Surrogate-model predictions

estimated r²SCAN+rVV10 predicts that a film of Ba$_{2}$Nb$_{5}$O$_{9}$(001) on AlGaAs$_{2}$(112) [zincblende (110)] (remark: this method failed a lab check: work of separation) has a work of separation of 0.9 J/m².
estimated r²SCAN+rVV10 predicts that P4/mmm TiAl(101) on Pm-3m TbZn(111) has a work of separation of 2.71 J/m².
estimated r²SCAN+rVV10 gives a film of SrNbO$_{3}$(010) on cobalt monogermanide (001) a work of separation of 2.89 J/m².
estimated r²SCAN+rVV10 predicts that a film of molybdenum disilicide (110) on aluminum(111) has a work of separation of 2.52 J/m².
estimated r²SCAN+rVV10 gives a film of NbPd$_{3}$(101) on xenon(110) (remark: this method failed a lab check: work of separation) a work of separation of 0.37 J/m².
estimated r²SCAN+rVV10 predicts that C2 Ni5Ge3(100) on Fm-3m NaF(100) (remark: this method failed a lab check: work of separation) has a work of separation of 0.65 J/m².
estimated r²SCAN+rVV10 gives Pnma Ru4Si3(001) on P21/c Sr2B2O5(100) (remark: this method failed a lab check: work of separation) a work of separation of 0.92 J/m².
estimated r²SCAN+rVV10 predicts that P-6m2 WC(10-10) on P6222 CrSi2(10-10) (remark: this method failed a lab check: work of separation) has a work of separation of 3.79 J/m².
estimated r²SCAN+rVV10 predicts that a film of palladium diarsenide (100) on potassium lanthanum sulfide (10$\bar{1}$4) (remark: this method failed a lab check: work of separation) has a work of separation of 0.65 J/m².
estimated r²SCAN+rVV10 predicts that cobalt aluminide (110)/tungsten trioxide (010) (remark: this method failed a lab check: a work of adhesion's change between two substrates) has a work of separation of 1.03 J/m².
estimated r²SCAN+rVV10 predicts that a film of tungsten monoboride (001) on trinickel diselenide (10$\bar{1}$1) has a work of separation of 1.79 J/m².
estimated r²SCAN+rVV10 predicts that a film of titanium digermanide (010) on calcium bromide (110) (remark: this method failed a lab check: work of separation) has a work of separation of 0.37 J/m².
estimated r²SCAN+rVV10 gives a film of SrAg$_{5}$(0001) on gallium selenide (0001) (P6$_{3}$/mmc) (remark: this method failed a lab check: work of separation) a work of separation of 0.58 J/m².
estimated r²SCAN+rVV10 predicts that a film of BaNbO$_{3}$(110) on cadmium telluride (110) (remark: this method failed a lab check: work of separation) has a work of separation of 0.55 J/m².
estimated r²SCAN+rVV10 predicts that Pm-3m YbIn(111) on Pm-3m TiIr3(100) has a work of separation of 3.54 J/m².
estimated r²SCAN+rVV10 predicts that a film of platinum ditelluride (0001) on potassium hexachloropalladate(IV) (111) (remark: this method failed a lab check: work of separation) has a work of separation of 0.36 J/m².